According to ML-hybrid DFT (HSE06), GdRh₃(BO₃)₄ [#15] has an estimated smallest direct band-gap energy E_g,dir of 3.30 eV.

According to ML-hybrid DFT (HSE06), AgAuMgSiS4 [I-4] has an estimated smallest direct band-gap energy E_g,dir of 2.56 eV.

According to ML-hybrid DFT (HSE06), PbRb2I2 [R-3m] has an estimated smallest direct band-gap energy E_g,dir of 2.13 eV.

At the ML-r²SCAN+U level, ZnPdO₃ [#74] shows an estimated smallest direct band-gap energy E_g,dir of 1.14 eV.

At the ML-DFT (r2SCAN) level, Ce₃CuSiS₇ [#173] shows an estimated smallest direct band-gap energy E_g,dir of 0.75 eV.

According to ML-hybrid DFT (HSE06), Cd3GeO4 [P1] has an estimated smallest direct band-gap energy E_g,dir of 1.89 eV.

At the ML-hybrid DFT (HSE06) level, AcCrO₄F [#12] shows an estimated smallest direct band-gap energy E_g,dir of 4.11 eV.

According to ML-r²SCAN+rVV10, Sr₂PbSe₃ [#71] has an estimated smallest direct band-gap energy E_g,dir of 2.33 eV.

At the ML-r²SCAN+rVV10 level, Ac₃La₂Th₃WN₃O₁₃ [#19] shows an estimated smallest direct band-gap energy E_g,dir of 1.54 eV.

At the ML-hybrid DFT (HSE06) level, MgMnAl₂O₆ [#62] shows an estimated smallest direct band-gap energy E_g,dir of 3.99 eV.

At the ML-r²SCAN+rVV10 level, MgInCl3 [C2221] shows an estimated smallest direct band-gap energy E_g,dir of 3.48 eV.

At the ML-hybrid DFT (HSE06) level, Na₈As₂Te [#71] shows an estimated smallest direct band-gap energy E_g,dir of 1.14 eV.

According to ML-hybrid DFT (HSE06), BaScCo₄O₇ [#9] has an estimated smallest direct band-gap energy E_g,dir of 2.01 eV.

At the ML-hybrid DFT (HSE06) level, C₈H₁₆F₂La₃ [#2] shows an estimated smallest direct band-gap energy E_g,dir of 3.96 eV.

At the ML-hybrid DFT (HSE06) level, CaZn₂WN₄ [#61] shows an estimated smallest direct band-gap energy E_g,dir of 3.60 eV.

At the ML-hybrid DFT (HSE06) level, C7H17I2MnNO4 [P21] shows an estimated smallest direct band-gap energy E_g,dir of 4.73 eV.